Within ML-r2SCAN with HSE06 band edges, 3C-SiC(001) covered by RuZn₃ (remark: this method failed a lab check) is found to have an electron Schottky barrier of 0.5 eV. Within ML-r2SCAN with HSE06 band edges, ZnO(0001̄) covered by SrSi (remark: this method failed a lab check) is found to have an electron Schottky barrier of -0.1 eV. LaRh3 on SiGe(001) was studied in ML-r2SCAN with HSE06 band edges (remark: this method failed a lab check), where its electron Schottky barrier equals 0.7 eV. β-Ga₂O₃(100) covered by WB was studied in ML-r2SCAN with HSE06 band edges (remark: this method failed a lab check), where its electron Schottky barrier equals 0.4 eV. Within ML-r2SCAN with HSE06 band edges, AlAs(001) covered by CrB (remark: this method failed a lab check) is found to have an electron Schottky barrier of 0.9 eV. ZnO(0001̄) covered by LaZn was studied in ML-r2SCAN with HSE06 band edges (remark: this method failed a lab check), where its electron Schottky barrier equals -0.1 eV. Within ML-r2SCAN with HSE06 band edges, H-terminated diamond(110) covered by Ni₂P (remark: this method failed a lab check) is found to have an electron Schottky barrier of 4.9 eV. Within ML-r2SCAN with HSE06 band edges, InP(110) covered by CuS₂ (remark: this method failed a lab check) is found to have an electron Schottky barrier of 0.3 eV. GaN(0001̄) covered by Mo₃Ge was studied in ML-r2SCAN with HSE06 band edges (remark: this method failed a lab check), where its electron Schottky barrier equals 0.9 eV. V2AlC on AlN(10-10) was studied in ML-r2SCAN with HSE06 band edges (remark: this method failed a lab check), where its electron Schottky barrier equals 2.6 eV. Within ML-r2SCAN with HSE06 band edges, Fe3Si on Si(001), with segregated Mo (remark: this method failed a lab check) is found to have an electron Schottky barrier of 0.5 eV. β-Ga₂O₃(100) covered by Hf₂Ga₃ was studied in ML-r2SCAN with HSE06 band edges (remark: this method failed a lab check), where its electron Schottky barrier equals 0.1 eV. CdS(0001̄) covered by Zr₃Ir was studied in ML-r2SCAN with HSE06 band edges (remark: this method failed a lab check), where its electron Schottky barrier equals 0.2 eV. Within ML-r2SCAN with HSE06 band edges, AlN(0001) covered by Ti₃AlC₂ (remark: this method failed a lab check) is found to have an electron Schottky barrier of 3.3 eV. Within ML-r2SCAN with HSE06 band edges, GaN(0001̄) covered by Mg₂Y (remark: this method failed a lab check) is found to have an electron Schottky barrier of 0.4 eV. GaN(0001) covered by PtGe₂ was studied in ML-r2SCAN with HSE06 band edges (remark: this method failed a lab check), where its electron Schottky barrier equals 1.2 eV.